formula	symmetry	system	theory	remark	result
CuPd11Zn4	P-42m	neutral Zn vacancy, Zn-rich	ML-r2SCAN	-	formation energy 2.57 eV
CaMgTe2	I-42d	Rb on Mg's site	ML-DD-RSH-CAM	further charges may be stable	trap level Et − Ev (0/−) 1.20 eV
CsSc3O5	Amm2	-	ML-r2SCAN	-	mh* 2.94 m₀
CaGeMg	#62	Y atom occupying a Ca lattice site (Y_Ca)	ML-DD-RSH-CAM	further charges may be stable	trap level Et − Ev (+/0) 0.23 eV